Estimates, from a fitted model

Each compound, then its ML-estimated band gap [electron volts]
Cs3NO3, 1.81
CaTiSe3, 0.34
Na2.85Rb0.15Bi, 0.11
La2CO5, 5.56
Cs0.6Cu1.4CdSnS4 [I-42m], 1.62
K3Ti0.05V4.95O14, 1.77
CsSnCl2.88Br0.12, 2.64
Hg0.5Zn0.5GaAlTe4, 1.60